ordered Ge0.25Sn0.75S (space group P-1) was studied in ML-r2SCAN, where its electron effective mass equals 0.36 m_0. Sc-doped Ni at 550 K was studied in ML-r2SCAN, where its free energy of solute segregation to grain boundaries equals -0.95 eV. Within ML-r2SCAN, MgPt4Zn2Si (space group C2/m) is found to have a Drude plasma frequency of 6.20 eV. Within ML-r2SCAN+rVV10 with HSE06 band edges, 1L-α-In2Se3 (octahedral In down)/Ir(100) (remark: this method failed a lab check) is found to have a Schottky barrier to the conduction band of 0.00 eV. ScNbSb (space group Pnma) was studied in ML-PBEsol, where its predicted band-gap energy equals 0.00 eV. The (11-23) facet of KLi6IrO6 (space group R-3m) was studied in ML-r2SCAN, where its ionization energy equals 2.91 eV. Within ML-r2SCAN+rVV10, amorphous Y0.53Zr0.24Hf0.23Ox (remark: a learned potential made the glass) is found to have a Young modulus of 127 GPa. Rh3Mn on top of amorphous ZrO2 was studied in ML-r2SCAN (remark: a learned potential made the glass; this method failed a lab check), where its eWF equals 4.60 eV. Within ML-r2SCAN, YHf2MgCo8 (space group R3m) is found to have a ΔHf of -0.16 eV atom⁻¹. Within ML-r2SCAN+rVV10, a Sn(100)/PtSi(011) stack (remark: this method failed a lab check) is found to have an ideal work of separation (W_sep) of 1.50 J/m². Within ML-r2SCAN, the (001) surface of YFe5Al7 (space group Imm2) is found to have a specific surface energy of 1.79 J/m². the interface of SrZrO3 with K0.5Ag0.5NbO3 (substrate: K0.5Na0.5Ta0.5Nb0.5O3(001)) was studied in an ML model of a dielectric-dependent hybrid + spin-orbit coupling (remark: this method failed a lab check), where its barrier height for holes going from the first layer to the second layer equals -0.80 eV. a Ca(111)/α-cristobalite-type SiO2(101) stack was studied in ML-r2SCAN+rVV10 with HSE06 band edges, where its Schottky barrier to the conduction band equals 2.08 eV. Within ML-r2SCAN, the (10-1) facet of Bi8NbV7O32 (space group P1) is found to have a specific surface energy of 0.50 J/m². the interface of GaSb with In0.25Al0.75Sb (substrate: InAs(001)) was studied in ML-HSE06 + spin-orbit coupling (remark: this method failed a lab check), where its barrier height for electrons going from the first layer to the second layer equals 0.37 eV. The (302) facet of Ta3Rh4Cu (space group Pmma) was studied in ML-PBEsol, where its electron work function equals 4.75 eV. C17H20ClN (space group P21) was studied in ML-r2SCAN+rVV10, where its elastic shear modulus equals 4.49 GPa. Mn3Pd2Pt (space group Cmmm) was studied in ML-r2SCAN, where its bulk modulus equals 154 GPa. Within ML-r2SCAN+U, Na2MnCl2F2 (space group I4/mmm) is found to have an electron effective mass of 0.50 m_0. Substitutional Si on the Al site (SiAl) in ordered Ga0.5Al0.5As (space group R3m) was studied in ML-HSE06 (remark: further charges may be stable), where its (0/+1) level relative to the valence band maximum equals 1.74 eV. CsZn4P3 (space group P4/mmm) was studied in ML-r2SCAN (remark: without LO-TO splitting), where its maximum zone-center phonon frequency (no LO-TO splitting) equals 314 cm⁻¹. Within ML-r2SCAN, an amorphous SiO2/HfO2 gate stack with 75% Zr–25% Pr oxide dipole layer (remark: a learned potential made the glass; this method failed a lab check; the HfO2 is largely crystalline) is found to have a ΔVth of -0.240 V. The (101) facet of LuZnRu3Pt13 (space group Pm) was studied in ML-RPBE, where its OH adsorption energy (RPBE) equals -0.21 eV. In0.3125Ga0.6875As/Al0.625Ga0.375As0.0625Sb0.9375 on InP(001) was studied in ML-HSE06 + spin-orbit coupling (remark: this method failed a lab check), where its barrier height for holes going from the first layer to the second layer equals -0.47 eV.